Predictions of a model fitted to DFT for possibly hypothetical materials (not simulated directly)

ML-PBEsol gives TaVCo2Cu2C (P-43m) an intrinsic resistivity at 300 K of 63 micro-ohm cm.
ML-HSE06 predicts that C26H18N4 (P-1) has a clamped-ion dielectric permittivity ε(∞) of 3.35.
ML-r2SCAN predicts that Ca3GeSe2S2 (Pmn21) (remark: without LO-TO splitting) has an ω_max(Γ) of 283 cm⁻¹.
ML-r2SCAN+rVV10 predicts that two-layer MnSb2F12 (remark: this method failed a lab check) has a separation work of 0.279 J m⁻².